Estimated by a model fitted to DFT

{"compound": "sapphire (alumina)", "system": "Cu–Ca complex (Cu_Al–Ca_Al)", "method": "ML-estimated DFT-HSE06", "remark": "shallow levels aren't counted", "(2+/+) charge transition level above the VBM [eV]": 0.3}
{"compound": "zinc telluride (ZnTe)", "space_group": "F4̄3m", "system": "K–F complex (Kᵢ–F_Te)", "method": "surrogate DFT-HSE06", "pair binding energy (> 0 is attractive) for E_F at the CBM [eV]": 0.84}